These calculated values have been blurred a little, so none is exact.

Next is a pair made of an O-on-N substitution and interstitial N in wurtzite AlN (remark: O_N–N_i(-2) has rearranged away from the named sites), where approximate HSE06 hybrid DFT puts the pair binding energy for Fermi energy at the conduction band edge (> 0 is attractive) at 3.53 eV.
The pair binding energy for Fermi energy at mid-gap (> 0 is attractive) for a pair made of a Si-on-Ga substitution and a Si-on-Ga substitution in zinc blende GaAs (F4̄3m), according to approximate HSE06 hybrid DFT, is -0.69 eV.
[approximate HSE06 hybrid DFT] The pair binding energy for v(O)²⁺ + v(Si)⁰ ⇌ (v(O)-v(Si))²⁺ (> 0 is attractive) for an oxygen–silicon divacancy in ZrSiO₄ (I4₁/amd) (remark: v_O–v_Si(+2) can rearrange into a lower defect; the host may rearrange around v_O–v_Si(+2); v_O–v_Si can rearrange into a lower defect; v_Si(0) can rearrange into a lower defect; the host may rearrange around v_Si(0); v_Si can rearrange into a lower defect) is 3.19 eV.
Question: For a pair made of a La-on-Zr substitution and H in an interstitial position in monoclinic ZrO₂ (P2₁/c), what is the pair binding energy for La(Zr)⁰ + Hᵢ⁺ ⇌ (La(Zr)-Hᵢ)⁺ (> 0 is attractive) in approximate HSE06 hybrid DFT? Answer: about 0.12 eV.
The approximate HSE06 hybrid DFT data give the pair binding energy for Fermi energy at the conduction band edge (> 0 is attractive) for a pair made of a N-on-O substitution and a missing O atom in hexagonal La₂O₃ (P3̄m1) (remark: a level of N_O–v_O may be missing) as 0.09 eV.
At the approximate HSE06 hybrid DFT level, the pair binding energy for Fermi energy at the valence band edge (> 0 is attractive) for Si on Al's site next to a vacancy of Al in theta-Al2O3 (C2/m) (remark: the host may rearrange around Si_Al–v_Al(+2); v_Al(+2) can rearrange into a lower defect; the host may rearrange around v_Al(+2)) is -0.79 eV.
We consider a pair made of an As-on-Si substitution and a Be-on-Si substitution in 4H-SiC, for which the approximate HSE06 hybrid DFT pair binding energy for As(Si)⁺ + Be(Si)²⁻ ⇌ (As(Si)-Be(Si))⁻ (> 0 is attractive) is about 0.88 eV.
The approximate HSE06 hybrid DFT number for the pair binding energy for Al(Si)⁻ + Si(Hf)⁰ ⇌ (Al(Si)-Si(Hf))⁻ (> 0 is attractive) of a pair made of an Al-on-Si substitution and a Si-on-Hf antisite defect in hafnon (HfSiO₄) (remark: Al_Si–Si_Hf can rearrange into a lower defect) is 0.9 eV.
The pair binding energy for B(Si)⁻ + vanadium(Si)⁰ ⇌ (B(Si)-vanadium(Si))⁻ (> 0 is attractive) obtained with approximate r2SCAN meta-GGA for B on Si's site next to vanadium (V, which isn't a vacancy) on Si's site in 4H-SiC (P63mc) is about -0.09 eV.
If approximate r2SCAN meta-GGA is used for Li on Zn's site next to a vacancy of Zn in zinc-blende ZnSe (F-43m) (remark: Li_Zn–v_Zn can rearrange into a lower defect), the resulting pair binding energy for Li(Zn)⁻ + v(Zn)⁰ ⇌ (Li(Zn)-v(Zn))⁻ (> 0 is attractive) is about 0.1 eV.
In the approximate HSE06 hybrid DFT description of a pair made of an Al-on-Mg substitution and a Sc-on-Mg substitution in periclase (MgO), the pair binding energy for Fermi energy at mid-gap (> 0 is attractive) is -0.65 eV.
Question: For a pair made of a B-on-Ga substitution and a Se-on-As substitution in ZB GaAs, what is the pair binding energy for Fermi energy at the valence band edge (> 0 is attractive) in approximate HSE06 hybrid DFT? Answer: -0.5 eV.
The approximate HSE06 hybrid DFT result for the pair binding energy for Fermi energy at the conduction band edge (> 0 is attractive) of a vacancy of O next to interstitial H in rutile SnO2 (P42/mnm) (remark: the atom fills the vacancy) is about 1.18 eV.
Method: approximate HSE06 hybrid DFT; property: pair binding energy for Sc(Hf)⁻ + Ta(Hf)⁰ ⇌ (Sc(Hf)-Ta(Hf))⁻ (> 0 is attractive); structure: a pair made of a Sc-on-Hf substitution and a Ta-on-Hf substitution in monoclinic HfO₂; value: about -0.11 eV.
For a system consisting of a pair made of a B-on-Ga substitution and a C-on-Ga substitution in wurtzite GaN (P6₃mc), the approximate r2SCAN meta-GGA pair binding energy for B(Ga)⁰ + C(Ga)⁺ ⇌ (B(Ga)-C(Ga))⁺ (> 0 is attractive) is about 0.6 eV.
For a pair made of a substitutional B dopant and a substitutional Sn dopant in diamond cubic Si (Fd3̄m), the pair binding energy for Fermi energy at mid-gap (> 0 is attractive) expected from approximate HSE06 hybrid DFT is -0.16 eV.
The predicted pair binding energy for C(O)⁴⁺ + Y(Hf)⁻ ⇌ (C(O)-Y(Hf))³⁺ (> 0 is attractive) for a pair made of a C-on-O substitution and an Y-on-Hf substitution in monoclinic HfO₂, using approximate HSE06 hybrid DFT, is about 1.23 eV.
